Estimates, from a fitted model

For each compound: ML-estimated band gap [electron-volts]; ML-estimated T_m [K]
cubic Cs$_{0.7}$Rb$_{0.3}$Cl (Fm$\bar{3}$m, No. 225) is 8.05 908
Zn$_2$W$_3$O$_8$ is 1.81 1635
Cs$_2$Sn$_{2.4}$Pt$_{0.6}$S$_4$ is 1.83 959
monoclinic Na$_4$MgGe$_{1.96}$Sn$_{0.04}$Se$_6$ (C2, No. 5) is 2.47 962
tetragonal Mn$_{0.22}$W$_{0.78}$O$_3$ (P4/nmm, No. 129) is 2.30 1235
triclinic CoV$_{0.5}$Ti$_{1.5}$SO$_7$ (P$\bar{1}$, No. 2) is 2.12 1219
RbZn1.4Ca0.6CoCl2O3 is 3.58 1154
KTaSe$_2$O$_7$ is 4.52 1126
Tm$_3$O$_4$ is 5.00 2673
Rb$_{1.92}$Tl$_{0.08}$ReCl$_6$ is 2.09 824
Cs$_{0.05}$Na$_{0.95}$F is 10.78 1192
monoclinic Sb$_{0.48}$P$_{0.52}$ (P2/c, No. 13) is 0.89 881
BaClNdO$_2$ is 4.81 1994
La4S3O4 is 2.79 1935
GeBi$_{1.8}$Sb$_{0.2}$Te$_4$ is 0.24 825
Na$_2$S$_{0.6}$Se$_{0.4}$O$_4$ is 5.44 989